README: all listed values are machine-learned estimates of what the stated method would give and should not be cited as calculations or measurements. Some random noise has been added.

In this work, the dopant segregation energy (positive if the dopant prefers the semiconductor interior to every interface site) for an extra cobalt atom between lattice sites at the interface that Ge (001) forms with Sn (remark: an idealized interface) at the estimated r2SCAN level is -2.0 eV.
Using estimated r2SCAN, we find that the segregation energy (negative when the best interface site is more stable than a site inside the semiconductor) for interstitial carbon at the Ge (001) face beneath a layer of PtGe$_{2}$ (remark: an idealized interface) is -2.00 eV.
We consider beryllium on a host lattice site at the interface between VPt and SiGe (110) (remark: an idealized interface), for which the estimated r2SCAN interface segregation energy (lowest-energy interface site minus semiconductor bulk site) is -1.49 eV.
Here the segregation energy per atom (most stable interface position minus a position inside the semiconductor) for an interstitial ruthenium atom at the interface between Yb$_{3}$Si$_{5}$ and Ge (001) (remark: an idealized interface) is given by estimated r2SCAN as about -2.83 eV.
For the segregation energy of the YRh$_{5}$ (relaxed from COD 1523668)/Ge (111) interface with substitutional carbon on the Ge site (remark: an idealized interface), estimated r2SCAN yields -1.2 eV.
This section concerns interstitial gold at the junction of Ti and Ge (110) (remark: an idealized interface), whose bulk-to-interface segregation energy in estimated r2SCAN is about -3.31 eV.
Method: estimated r2SCAN; property: segregation energy (dopant energy at the best interface site minus that inside the semiconductor); structure: a substitutional indium atom at the interface between VH$_{2}$ (relaxed from COD 1538936) and Si (001) (remark: an idealized interface); value: -1.72 eV.
The entry for zinc at a site normally held by Si located at the Si (001)/Mg (hcp) boundary (remark: an idealized interface) records the estimated r2SCAN dopant segregation energy (best interface site relative to the semiconductor interior, negative if the interface is preferred) as -2.18 eV.
For the interface segregation energy of YGe (CrB type) on SiGe (001) with the nickel interstitial at the interface (remark: an idealized interface), estimated r2SCAN yields -2.01 eV.
For one scandium atom in an interstitial position where Ca$_{5}$Ge$_{3}$ (relaxed from COD 1525750) meets SiGe (110) (remark: an idealized interface), the estimated r2SCAN interfacial segregation energy (energy at the preferred interface site, taking the semiconductor interior as zero) is -2.1 eV.
According to estimated r2SCAN, the best-site segregation energy for the titanium interstitial at the plane of contact between Mo and Si (111) (remark: an idealized interface) equals -2.0 eV.
Estimated r2SCAN bulk-to-interface segregation energy for the Bi/Si (001) interface with the In_Si substitutional defect (remark: an idealized interface): -1.5 eV.
Applied to the Al_Si substitutional defect placed at the Y$_{3}$Au$_{2}$-on-Si (001) interface (remark: an idealized interface), estimated r2SCAN gives the segregation energy per atom (most stable interface position minus a position inside the semiconductor) as -1.6 eV.
With the estimated r2SCAN functional, the dopant segregation energy (best interface site relative to the semiconductor interior, negative if the interface is preferred) for the Ga_Ge substitutional defect at the boundary between Ge (111) and a film of Ca$_{5}$Si$_{3}$ (remark: an idealized interface) works out to about -0.44 eV.
For a system consisting of an extra boron atom between lattice sites at the plane of contact between VRh$_{3}$ and SiGe (001) (remark: an idealized interface), the estimated r2SCAN solute segregation energy (energy with the dopant at its preferred interface site less that with it in the semiconductor) is -3.0 eV.
The estimated r2SCAN data give the bulk-to-interface transfer energy (dopant energy at the best interface site minus that in the semiconductor) for an extra manganese atom between lattice sites at an interface site in the RhGe/Ge (001) stack (remark: an idealized interface) as -2.61 eV.
We report the estimated r2SCAN best-site segregation energy for La (fcc) on Ge (111) with the Ni_i defect at the interface (remark: an idealized interface) as about -2.9 eV.
For the V$_{3}$Rh/Ge (111) heterointerface hosting gallium at a site normally held by Ge (remark: an idealized interface), the dopant segregation energy (positive if the dopant prefers the semiconductor interior to every interface site) expected from estimated r2SCAN is -1.0 eV.
